| formula | space group | theory | sub-gap reflectivity R |
|---|---|---|---|
| AgLaCa2S4 | P2/m | ML-r²SCAN | 0.165 |